| compound | symmetry | system | method | isochoric heat capacity Cv [MJ/(m³ K)] |
|---|---|---|---|---|
| Mg3TeS2 | P-3m1 | at 300 K | ML-r2SCAN+rVV10 | 1.91 |
| AgGaSe2 | I-42d | at 300 K | ML-DFT-r2SCAN | 1.59 |
| MgAg2Br2Cl2 | P6_3/mmc | at 300 K | ML-DFT-r2SCAN | 1.52 |
| Bi2MgIrO6 | C2/c | at 300 K | ML-DFT-r2SCAN | 2.62 |
| Al2SnTe | I-42d | at 300 K | ML-r2SCAN+rVV10 | 1.27 |
| Bi2Cu2ZrO4S2 | I4/mmm | at 300 K | ML-DFT-r2SCAN | 2.45 |
| Dy3HoSi4O14 | P-1 | at 300 K | ML-DFT-r2SCAN | 2.32 |
| NbZnPdF6 | I-43m | at 300 K | ML-DFT-r2SCAN | 2.53 |
| Ca2LuTe2PO12 | P1 | at 300 K | ML-DFT-r2SCAN | 2.28 |
| NdS2 | P21/c | at 300 K | ML-DFT-r2SCAN | 1.73 |
| BaHfSi2O7 | C2 | at 300 K | ML-DFT-r2SCAN | 2.14 |
| Mn3Cr2O8 | C2/m | at 300 K | ML-r2SCAN+U | 2.91 |
| Mg4InPSe4 | P3m1 | at 300 K | ML-r2SCAN+rVV10 | 1.48 |
| Cu2InAlS4 | I-4 | at 300 K | ML-DFT-r2SCAN | 1.88 |
| stannite Cu2MgSnS4 | - | at 300 K | ML-DFT-r2SCAN | 1.82 |
| Sr6YCo(BO3)6 | P-1 | at 300 K | ML-r2SCAN+U | 2.30 |